Estimated by a model fitted to DFT

We ran ML-HSE on the C_i-Si_As complex in zinc-blende GaAs (remark: shallow levels aren't counted) and found that its (+/0) charge transition level above the VBM is 0.58 eV. We ran ML-predicted HSE on the Na_i-F_i complex in rutile TiO2 (remark: shallow levels aren't counted) and found that its (2+/+) charge transition level above the VBM is 0.43 eV. When interstitial Be next to interstitial N in hexagonal La2O3 (P-3m1) is calculated with ML-estimated HSE (remark: shallow levels aren't counted), the (3+/+) charge transition level above the VBM is 2.12 eV. We ran surrogate HSE on Hf on Ga's site next to interstitial Cr in zinc-blende GaSb (F-43m) (remark: shallow levels aren't counted) and found that its (+/0) charge transition level above the VBM is 0.74 eV. When the Cu_i-As_Si complex in diamond cubic Si (#227) is calculated with estimated HSE (remark: shallow levels aren't counted), the (2+/+) charge transition level above the VBM is 0.57 eV. We ran surrogate HSE on Ba on Zn's site next to Be on Zn's site in wurtzite ZnO (P63mc) (remark: shallow levels aren't counted) and found that its (+/0) charge transition level above the VBM is 0.32 eV. When the O_i-W_B complex in zinc-blende BN is calculated with ML-estimated HSE (remark: shallow levels aren't counted), the (+/0) charge transition level above the VBM is 3.5 eV. We ran ML-predicted HSE on Al on Ga's site next to S on O's site in InGaZnO4 (P2/m) (an ordered alloy) (remark: shallow levels aren't counted) and found that its (2+/0) charge transition level above the VBM is 1.16 eV. When F on O's site next to interstitial C in β-Ga2O3 (C2/m) is calculated with ML-HSE (remark: shallow levels aren't counted), the (3+/2+) charge transition level above the VBM is 1.98 eV. When the V_O-Zr_O complex in ordered Hf0.5Zr0.5O2 (#7) (modeled as an ordered alloy) is calculated with ML-predicted HSE (remark: shallow levels aren't counted), the (2+/+) charge transition level above the VBM is 3.86 eV. When the Cu_i-W_Hf complex in monoclinic HfO2 is calculated with ML-estimated HSE (remark: shallow levels aren't counted), the (+/0) charge transition level above the VBM is 4.42 eV. We ran ML-HSE on the Mg_Al-In_Al complex in α-Al2O3 (#167) (remark: shallow levels aren't counted) and found that its (0/-) charge transition level above the VBM is 0.83 eV. We ran ML-HSE on the F_i-W_Zr complex in monoclinic ZrO2 (#14) (remark: shallow levels aren't counted) and found that its (+/0) charge transition level above the VBM is 3.15 eV. When the Y_Si-Cd_Si complex in α-quartz SiO2 (#154) is calculated with ML-predicted HSE (remark: shallow levels aren't counted), the (2-/3-) charge transition level above the VBM is 4.54 eV. We ran estimated HSE on Sn on Si's site next to W on Si's site in HfSiO4 (I41/amd) (remark: shallow levels aren't counted) and found that its (0/2-) charge transition level above the VBM is 5.56 eV. We ran surrogate HSE on a vacancy of Ga next to interstitial Be in wurtzite GaN (P63mc) (remark: shallow levels aren't counted) and found that its (2+/+) charge transition level above the VBM is 0.02 eV. When the Co_i-P_Ge complex in zinc-blende Si0.5Ge0.5 (modeled as an ordered alloy) is calculated with ML-estimated HSE (remark: shallow levels aren't counted), the (2+/+) charge transition level above the VBM is 0.57 eV. When the Cr_i-Sr_In complex in cubic InP (#216) is calculated with estimated HSE (remark: shallow levels aren't counted), the (+/0) charge transition level above the VBM is 0.8 eV. We ran surrogate HSE on the Fe_i-Si_Al complex in B3 AlAs (remark: shallow levels aren't counted) and found that its (2+/+) charge transition level above the VBM is 0.6 eV. When the Si_S-Cu_Mo complex in 2H-MoS2 (#194) is calculated with ML-HSE (remark: shallow levels aren't counted), the (-/2-) charge transition level above the VBM is 0.98 eV. When the O_i-V_In complex in bixbyite In2O3 (#206) is calculated with ML-predicted HSE (remark: shallow levels aren't counted), the (+/0) charge transition level above the VBM is 1.52 eV. We ran surrogate HSE on the P_Se-Mg_W complex in 2H-WSe2 (remark: shallow levels aren't counted) and found that its (-/2-) charge transition level above the VBM is 1.07 eV. We ran estimated HSE on the V_Ge-Ca_Ge complex in rutile GeO2 (#136) (remark: shallow levels aren't counted) and found that its (2+/+) charge transition level above the VBM is 0.07 eV. When the V_Al-As_N complex in w-AlN is calculated with ML-HSE (remark: shallow levels aren't counted), the (4+/3+) charge transition level above the VBM is 0.33 eV. We ran ML-predicted HSE on Re on B's site next to Sr on B's site in cubic BAs (F-43m) (remark: shallow levels aren't counted) and found that its (2+/+) charge transition level above the VBM is 0.17 eV. We ran ML-HSE on the F_i-Zn_Sn complex in α-SnO (remark: shallow levels aren't counted) and found that its (+/0) charge transition level above the VBM is 0.1 eV. When the S_Si-Be_Si complex in 4H-SiC (#186) is calculated with ML-estimated HSE (remark: shallow levels aren't counted), the (+/0) charge transition level above the VBM is 0.25 eV. We ran estimated HSE on the V_Sn-Ba_Sn complex in rutile SnO2 (remark: shallow levels aren't counted) and found that its (+/0) charge transition level above the VBM is 0.58 eV. When the Na_i-P_Cu complex in Cu2O (#224) is calculated with surrogate HSE (remark: shallow levels aren't counted), the (2+/+) charge transition level above the VBM is 0.46 eV. We ran ML-HSE on the Hf_Ti-B_Sr complex in antiferrodistortive TiSrO3 (remark: shallow levels aren't counted) and found that its (+/-) charge transition level above the VBM is 3.16 eV. When the Si_Al-C_Al complex in rhombohedral AlLaO3 is calculated with surrogate HSE (remark: shallow levels aren't counted), the (2+/0) charge transition level above the VBM is 4.54 eV. We ran surrogate HSE on the Cl_i-Ca_Si complex in Si2N2O (#36) (remark: shallow levels aren't counted) and found that its (2-/3-) charge transition level above the VBM is 4.12 eV.